Within ML-r²SCAN+rVV10 with HSE06 band edges, Ti(0001) on top of rock salt-type KBr(001) is found to have an electron barrier height of 0.92 eV.